ML-DFT-r2SCAN gives Cs2KPF6 (Fm-3m) a formation energy of -2.78 eV/atom.